Machine-learning estimates, not calculations

ML-HSE06 gives a Cr–Cu defect pair (Cr(i)–Cu(Ga)) in cubic GaAs (remark: shallow levels aren't counted) a transition level ε(0/-) measured from the VBM of 0.81 eV.
ML-estimated HSE06 predicts that a Ti–Si defect pair (TiAl–SiO) in alpha-Al2O3 (remark: shallow levels aren't counted) has a transition level ε(0/-) measured from the VBM of 4.21 eV.
ML-HSE06 predicts that W on Ga's site next to interstitial Ni in β-Ga2O3 (space group C2/m) (remark: shallow levels aren't counted) has a transition level ε(4+/3+) measured from the VBM of 1.68 eV.
ML-estimated HSE06 predicts that a C–Li defect pair (C(i)–Li(Cu)) in cuprite (Cu2O) (remark: shallow levels aren't counted) has a transition level ε(-/2-) measured from the VBM of 2.01 eV.
ML-HSE06 predicts that C on La's site next to a vacancy of O in hexagonal La2O3 (space group P-3m1) (remark: shallow levels aren't counted) has a transition level ε(+/-) measured from the VBM of 3.76 eV.
surrogate HSE06 predicts that a Ta–Ca defect pair (TaHf–CaHf) in ordered Hf0.5Zr0.5O2 (space group Pc) (ordered alloy) (remark: shallow levels aren't counted) has a transition level ε(3-/5-) measured from the VBM of 5.38 eV.
ML-estimated HSE06 predicts that a Mn–Ba defect pair (MnGa–BaIn) in CuAu-type In0.5Ga0.5As (ordered alloy) (remark: shallow levels aren't counted) has a transition level ε(0/-) measured from the VBM of 0.25 eV.
ML-estimated HSE06 predicts that an In–Ge defect pair (InSi–GeSi) in sinoite (Si2N2O) (remark: shallow levels aren't counted) has a transition level ε(-/3-) measured from the VBM of 5.76 eV.
ML-estimated HSE06 gives a Be–Pt defect pair (Be(i)–Pt(Si)) in c-Si (remark: shallow levels aren't counted) a transition level ε(+/0) measured from the VBM of 0.43 eV.
estimated HSE06 predicts that a Cr–N defect pair (Cr(i)–N(C)) in C (space group Fd-3m) (remark: shallow levels aren't counted) has a transition level ε(0/-) measured from the VBM of 4.7 eV.
ML-estimated HSE06 gives C on O's site next to interstitial Na in monoclinic HfO2 (space group P21/c) (remark: shallow levels aren't counted) a transition level ε(5+/2+) measured from the VBM of 2.62 eV.
estimated HSE06 predicts that vanadium at an interstitial site adjacent to an O vacancy defect in InGaZnO4 (space group P2/m) (ordered alloy) (remark: shallow levels aren't counted) has a transition level ε(+/0) measured from the VBM of 2.91 eV.